# Estimates from a network trained on simulations

We ran ML-r2SCAN shifted to the HSE06 gap on NaSbC₂S₆ [P2₁/c] and found that its direct absorption onset at α = 10 μm⁻¹ is 3.13 eV.
We ran ML-r2SCAN+rVV10 shifted to the HSE06 gap on Sr₆In₃Ag₃TeO₁₅ [P2/c] and found that its direct absorption onset at α = 10 μm⁻¹ is 3.84 eV.
We ran ML-r2SCAN+rVV10 shifted to the HSE06 gap on C13H13N [P21] and found that its direct absorption onset at α = 10 μm⁻¹ is 4.21 eV.
We ran ML-r2SCAN+rVV10 shifted to the HSE06 gap on CsCO [I4/mmm] and found that its direct absorption onset at α = 10 μm⁻¹ is 4.87 eV.
We ran ML-r2SCAN shifted to the HSE06 gap on Na₃Ni₃B₅C₁₅N₁₄ [P2₁] and found that its direct absorption onset at α = 10 μm⁻¹ is 3.79 eV.
We ran ML-r2SCAN+rVV10 shifted to the HSE06 gap on SrCa2As2 [P-3m1] and found that its direct absorption onset at α = 10 μm⁻¹ is 2.78 eV.
We ran ML-r2SCAN+U shifted to the HSE06 gap on Mg2VO4 [P4122] and found that its direct absorption onset at α = 10 μm⁻¹ is 4.05 eV.
We ran ML-r2SCAN shifted to the HSE06 gap on Sr₃Co(CSb)₃ [P6₃/m] and found that its direct absorption onset at α = 10 μm⁻¹ is 1.58 eV.
We ran ML-r2SCAN shifted to the HSE06 gap on MgPtF₆ [P1̄] and found that its direct absorption onset at α = 10 μm⁻¹ is 5.94 eV.
We ran ML-r2SCAN+rVV10 shifted to the HSE06 gap on C₂₆H₃₉Cl₂N₂O₄Y [C2] and found that its direct absorption onset at α = 10 μm⁻¹ is 4.88 eV.
When RbLiGeAs₂ [C2/m] is calculated with ML-r2SCAN+rVV10 shifted to the HSE06 gap, the direct absorption onset at α = 10 μm⁻¹ is 1.99 eV.
When Cu12Mo3O16(SO4)5 [Pm] is calculated with ML-r2SCAN shifted to the HSE06 gap, the direct absorption onset at α = 10 μm⁻¹ is 3.63 eV.
We ran ML-r2SCAN+rVV10 shifted to the HSE06 gap on C₁₈H₃₆I₂₀N₄ [P1̄] and found that its direct absorption onset at α = 10 μm⁻¹ is 1.99 eV.
We ran ML-r2SCAN+U shifted to the HSE06 gap on Sn(HCl2)2 [C2] and found that its direct absorption onset at α = 10 μm⁻¹ is 4.78 eV.
We ran ML-r2SCAN shifted to the HSE06 gap on Li₄Nb₃Al₂SbO₁₂ [P1̄] and found that its direct absorption onset at α = 10 μm⁻¹ is 2.32 eV.
We ran ML-r2SCAN shifted to the HSE06 gap on ScBe₃As₃ [C2] and found that its direct absorption onset at α = 10 μm⁻¹ is 2.06 eV.
When C₇Li₇NO₃Nb [P1̄] is calculated with ML-r2SCAN+rVV10 shifted to the HSE06 gap, the direct absorption onset at α = 10 μm⁻¹ is 2.39 eV.
We ran ML-r2SCAN+rVV10 shifted to the HSE06 gap on Si₁₂H₁₂O₄ [P2₁/c] and found that its direct absorption onset at α = 10 μm⁻¹ is 3.81 eV.
We ran ML-r2SCAN shifted to the HSE06 gap on CuGaZrSe₃ [Cmcm] and found that its direct absorption onset at α = 10 μm⁻¹ is 1.83 eV.
When Cs3NaP2O7 [C2221] is calculated with ML-r2SCAN shifted to the HSE06 gap, the direct absorption onset at α = 10 μm⁻¹ is 8.00 eV.
We ran ML-r2SCAN shifted to the HSE06 gap on ZnSiO3 [P-1] and found that its direct absorption onset at α = 10 μm⁻¹ is 6.98 eV.
When NiWON₂ [P1] is calculated with ML-r2SCAN shifted to the HSE06 gap, the direct absorption onset at α = 10 μm⁻¹ is 2.39 eV.
We ran ML-r2SCAN+rVV10 shifted to the HSE06 gap on GaGeCl [Cmcm] and found that its direct absorption onset at α = 10 μm⁻¹ is 2.06 eV.
When S₂NaH₃ [Cmcm] is calculated with ML-r2SCAN+rVV10 shifted to the HSE06 gap, the direct absorption onset at α = 10 μm⁻¹ is 5.49 eV.
When SrCaPI [R3m] is calculated with ML-r2SCAN+rVV10 shifted to the HSE06 gap, the direct absorption onset at α = 10 μm⁻¹ is 2.92 eV.
When ScPO₃ [P4̄2₁c] is calculated with ML-r2SCAN shifted to the HSE06 gap, the direct absorption onset at α = 10 μm⁻¹ is 4.03 eV.
We ran ML-r2SCAN+rVV10 shifted to the HSE06 gap on PbCdTeO6 [P312] and found that its direct absorption onset at α = 10 μm⁻¹ is 3.52 eV.
We ran ML-r2SCAN+rVV10 shifted to the HSE06 gap on Cs₃SmP₂S₈ [P2₁] and found that its direct absorption onset at α = 10 μm⁻¹ is 4.29 eV.
We ran ML-r2SCAN+rVV10 shifted to the HSE06 gap on C₁₀H₆CdSe₁₀O₆ [C2/c] and found that its direct absorption onset at α = 10 μm⁻¹ is 2.83 eV.
We ran ML-r2SCAN+rVV10 shifted to the HSE06 gap on Sr₂CaSb₂ [P2₁/c] and found that its direct absorption onset at α = 10 μm⁻¹ is 2.30 eV.
We ran ML-r2SCAN shifted to the HSE06 gap on ScBi₅O₉ [P2/m] and found that its direct absorption onset at α = 10 μm⁻¹ is 3.87 eV.
When PtVSbS₆ [P1] is calculated with ML-r2SCAN+rVV10 shifted to the HSE06 gap, the direct absorption onset at α = 10 μm⁻¹ is 1.58 eV.